Neural-network predictions for materials that may not exist

With ML-RPBE, we obtain for Sc₂Fe₃RuPt(110) surface (P2/m) an adsorption energy of H by RPBE of -0.71 eV.

Calculations on SrBe₂N₂(112̄4) surface (P6₃/mmc) with ML-RPBE yield an adsorption energy of N by RPBE of 1.00 eV.

Calculations on the (001) surface of Ca7YSi6Ag8 (Fmmm) with ML-BEEF-vdW, on RPBE's structures yield an adsorption energy of HCOO by BEEF-vdW of -3.16 eV.

Calculations on Nb₂₁In₈Ga₃CN₇(210) surface (Pm3̄m) with ML-r2SCAN yield an adsorption energy of S by r2SCAN of -3.05 eV.